These calculated values have been blurred a little, so none is exact.

The Φ_Bn shift for Si-site P at the junction of amorphous Ti0.50Si0.50 with Si (wide sample no. 6, plane 1, site no. 5, local environment: 1 Ti, 4 Si), according to approximate r²SCAN (VASP, unrelaxed, cells: 2), is about -0.07 eV.
Entry for vacancy-assisted diffusion of substitutional zirconium on hafnium sites in HfO2 (P21/c, monoclinic, -4 charge state): approximate DFT (r2SCAN) max. E_TS over solute jumps = 2.01 eV.
Result for tin occupying Ge or Si lattice sites at the interface of germanium on (111)-oriented silicon (1.95×10¹⁴ per cm²), approximate hybrid DFT (HSE06) level, interfacial segregation energy (Si bulk reference): about -0.09 eV.
With approximate r²SCAN with HSE06 band edges, the barrier height Φ_Bp for the Fe3Si/ZnO(000-1) contact (remark: this method failed its lab check) is 2.57 eV.
Next is 1L-WSeS/1L-MoSe2 (remark: this method failed a lab check: barrier for holes), where approximate r²SCAN+rVV10 with HSE06 band edges puts the VBM of MoSe2 relative to WSeS at about -0.1 eV.
With exchange and correlation described by approximate DFT (r2SCAN), the max. E_TS over solute jumps for vacancy-assisted diffusion of substitutional aluminum on gallium sites in GaSb (-3 charge state) is about 1.7 eV.
Note that the approximate DFT (r2SCAN) E(solute at interface) − E(solute in bulk GaN) for antimony substituted for nitrogen at the interface of Al0.25Ga0.75N grown on GaN(0001) (0.71×10¹⁴ per cm²) is 0.07 eV.
Entry for an oxygen vacancy in cubic Sc2O3: approximate DFT (r2SCAN) (2+/1+) thermodynamic transition level above the valence band edge = 2.9 eV.
In the case of ε-GaSe(0001) grown on hexagonal K3As(0001), the CBM of GaSe relative to K3As from approximate r²SCAN+rVV10 with HSE06 band edges is about -0.11 eV.
In this work, the minimum computed energy of the pair at 3.73 Å relative to the pair at its shortest separation (total charge 0) for a magnesium atom occupying a gallium lattice site complexed with an oxygen atom occupying a nitrogen lattice site in GaN at the approximate DFT (r2SCAN) level is 0.59 eV.
Next is In for Si in plane 4 (site 4, with 4 Si as neighbours) at a contact of amorphous Pt0.50Si0.50 on Si, sample 3, where approximate r²SCAN (VASP, relaxed, k points: 4, spin orbit: False) puts the Φ_Bn shift at -0.2 eV.
In this work, the barrier height Φ_Bn for Ti on InP(001) (remark: this method failed a lab check: a barrier's change between two contacts on one III–V crystal; this method failed a lab check: a barrier's change between two nitrides or other such compounds on Si or Ge) at the approximate r²SCAN with HSE06 band edges level is about 0.2 eV.
Modelling a calcium atom occupying a gallium lattice site complexed with a gallium vacancy in β-Ga2O3 (C2/m) (remark: Ca_Ga–v_Ga can rearrange into a lower defect) with approximate hybrid DFT (HSE06), one finds that the metastable (1-/2-) thermodynamic transition level below the conduction band edge is about 1.69 eV.
Approximate hybrid DFT (HSE06) | nitrogen interstitial migration in ordered Si0.5Ge0.5 (F-43m, ordered zinc-blende, -1 charge state) | 3D migration energy barrier E_m | about 1.04 eV
In the case of an oxygen divacancy in A-La2O3, the (2-/3-) thermodynamic transition level above the valence band edge from approximate hybrid DFT (HSE06) is 5.21 eV.
The short answer is that the approximate r²SCAN+rVV10 with HSE06 band edges barrier height Φ_Bn for the delafossite PtCoO2(11-20)/tetragonal Zr3GeO8(101) interface (remark: this method failed a lab check: a barrier's change between two metals on one substrate) is about 2.45 eV.
With approximate DFT (r2SCAN), the E(Si site, 6th atomic layer of Si) − E(main interface site) for Tl_Ge or Tl_Si at the Si0.75Ge0.25/Si(001) interface (1.69×10¹⁴ per cm²) (remark: the alloy is an ordered stand-in) is about 0.12 eV.
